Machine-learning estimates, not calculations

When CaTe (100) (Fm-3m) grown on CsCuO (100) (Cmcm) is calculated with ML-r2SCAN+rVV10, the work of separation is 0.58 J/m². When LaCuO3 (01-12) (R-3c) grown on ZnAl2Se4 (001) (I-4) is calculated with ML-r2SCAN+rVV10 (remark: this method failed a lab check: work of separation), the work of separation is 1.98 J/m². We ran ML-r2SCAN+rVV10 on Im-3m W(110) on P63/mmc Ti2GaC(0001) and found that its work of separation is 5.17 J/m². We ran ML-r2SCAN+rVV10 on MoB2 (10-14) (R-3m) grown on CsCl (110) (Pm-3m) (remark: this method failed a lab check: work of separation) and found that its work of separation is 0.6 J/m².